Estimates, from a fitted model

For each compound: ML-estimated band gap [electronvolts]; ML-estimated volume per atom [Å³]; ML-estimated Debye temperature [K]; ML-estimated H_V [gigapascals]; ML-estimated Young's modulus [GPa]
Rb$_{4}$ReH$_{11}$: 4.31 16.5 190 1.08 19.5
Sc2S2P: 1.04 19.3 410 4.62 111
Rb7Tb3Mn6S14: 2.39 26 230 1.76 45.8
LiMg$_{2}$MnSb$_{3}$Se$_{8}$: 1.20 25 210 1.11 47.0
MgAg2SnSe4: 1.53 27 180 1.52 36.7
SnV$_{4}$O$_{8}$: 0.75 10.7 530 12.1 196
RbHgBr$_{3}$: 3.02 35 130 0.407 22.2
La3AsSe5Br2: 2.04 28 210 1.90 53
C$_{1.9}$Si$_{0.1}$: 4.38 6.5 1800 75 832
Cs$_{2}$Sn$_{0.9}$In$_{0.1}$I$_{5.93}$: 1.21 45 98 0.66 12.9
MgAs: 1.08 22 320 2.98 76
Ag12As4S13: 2.05 21 140 1.03 20.2
Zn$_{0.9}$Ca$_{0.1}$SnS$_{3}$: 2.12 22 270 2.64 58
Ho$_{0.9}$Lu$_{0.1}$NbO$_{4}$: 4.86 12.2 430 5.6 170
Rb$_{3}$Sm$_{4}$InAg$_{6}$Te$_{12}$: 1.14 32 160 1.45 39.3
Bi0.8TeMo0.2I: 0.46 35 120 0.90 29.0